Approximate values: calculated results with some random noise added.

The approximate DFT-HSE06 data give the energy with respect to the main interfacial site when replacing Ge in the germanium interior for Mg incorporated on Ge or Si sites at the boundary between the Ge layer and the underlying Si(111) (areal density 1.95 × 10¹⁴ cm⁻²) as -0.05 eV.
Question: For the Cl interstitial at the interface between Ge and the Si(001) substrate (areal density 1.69 × 10¹⁴ cm⁻²) (remark: another sort of site lies lower), what is the ΔE (main interface site → interstitial site in Si interior) in approximate DFT-r2SCAN? Answer: 0.1 eV.
Within approximate DFT-HSE06, the energy with respect to the main interfacial site when replacing Si in the silicon interior for Si0.5Ge0.5 on (111) Si with N substitution for either Ge or Si at the interface (areal density 1.95 × 10¹⁴ cm⁻²) (remark: another sort of site lies lower; the alloy is an ordered stand-in) comes to about 0.21 eV.
Question: For Si0.5Ge0.5 on (001) Si with In substitution for either Ge or Si at the interface (areal density 1.69 × 10¹⁴ cm⁻²) (remark: the alloy is an ordered stand-in), what is the energy at the Si site in bulk Si0.5Ge0.5 relative to the main interface site in approximate DFT-HSE06? Answer: -0.1 eV.
Using approximate DFT-HSE06, we find that the relative energy of an interstitial in the bulk of In0.25Ga0.75N (main interface site as zero) for Cu_i at the In0.25Ga0.75N/GaN(0001) heterointerface (areal density 2.85 × 10¹⁴ cm⁻²) is -0.10 eV.
We report the approximate DFT-HSE06 energy at the Ga site in bulk GaN relative to the main interface site for the Al-for-Ga or Al-for-In substitution at the heterointerface of In0.25Ga0.75N on (0001)-oriented GaN (areal density 2.85 × 10¹⁴ cm⁻²) as about 0.05 eV.
The approximate DFT-r2SCAN data give the energy difference ΔE for N-site substitution in the first In0.25Ga0.75N atomic layer, measured from the main interface site for the Sb-on-N substitutional defect at the interface of In0.25Ga0.75N on (0001)-oriented GaN (areal density 2.85 × 10¹⁴ cm⁻²) as about 0.0 eV.
Approximate DFT-HSE06 puts the energy difference ΔE (Si site in the 2nd Si0.5Ge0.5 atomic plane minus main interfacial site) for Si0.5Ge0.5 on (110) Si with Be substitution for either Ge or Si at the interface (areal density 1.19 × 10¹⁴ cm⁻²) (remark: the alloy is an ordered stand-in) at 0.0 eV.
For the energy difference ΔE for Ga-site substitution in the first GaAs atomic layer, measured from the main interface site of the Si-for-Ga or Si-for-In substitution at the heterointerface of In0.25Ga0.75As on (001)-oriented GaAs (areal density 1.56 × 10¹⁴ cm⁻²), approximate DFT-HSE06 yields 0.0 eV.
If you need the energy at the Al site in bulk AlAs relative to the main interface site for Cd in place of Al or Ga at the interface of AlAs on GaAs(001) (1.56×10¹⁴ per cm²), approximate DFT-HSE06 gives about -0.02 eV.
With the approximate DFT-r2SCAN functional, the energy difference ΔE (Ge site in the 2nd Si0.5Ge0.5 atomic plane minus main interfacial site) for Si0.5Ge0.5 on (111) Si with Ga substitution for either Ge or Si at the interface (areal density 1.95 × 10¹⁴ cm⁻²) (remark: the alloy is an ordered stand-in) works out to 0.00 eV.
[approximate DFT-r2SCAN] The energy difference ΔE for Ga-site substitution in the first In0.5Ga0.5P atomic layer, measured from the main interface site for the Cd-for-Ga or Cd-for-In substitution at the heterointerface of In0.5Ga0.5P on (001)-oriented GaAs (areal density 1.56 × 10¹⁴ cm⁻²) is about 0.00 eV.
Approximate DFT-r2SCAN puts the energy difference ΔE for In-site substitution in the first In0.5Al0.5P atomic layer, measured from the main interface site for Sc substituting for Al, Ga or In at the In0.5Al0.5P/In0.5Ga0.5P(001) interface (areal density 1.55 × 10¹⁴ cm⁻²) at about 0.16 eV.
The table lists the approximate DFT-r2SCAN energy difference ΔE (In site in the 2nd In0.25Ga0.75As atomic plane minus main interfacial site) for the Al-for-Ga or Al-for-In substitution at the heterointerface of In0.25Ga0.75As on (001)-oriented GaAs (areal density 1.56 × 10¹⁴ cm⁻²) as about 0.1 eV.
Turning to N_Si at the GaP/Si(001) heterointerface (areal density 1.69 × 10¹⁴ cm⁻²) (remark: another sort of site lies lower), the approximate DFT-r2SCAN ΔE (main interface site → interstitial site in Si interior) amounts to about 0.28 eV.
Entry for P in place of Ge or Si at the interface of Si0.5Ge0.5 on Si(110) (1.19×10¹⁴ per cm²) (remark: the alloy is an ordered stand-in): approximate DFT-r2SCAN energy at the Ge site in bulk Si0.5Ge0.5 relative to the main interface site = about 0.03 eV.
According to approximate DFT-r2SCAN, the ΔE vs. main interface site (Ga site, In0.5Ga0.5As atomic layer 4) for Ge in place of Al, Ga or In at the interface of In0.5Al0.5As on In0.5Ga0.5As(001) (1.44×10¹⁴ per cm²) equals about 0.02 eV.
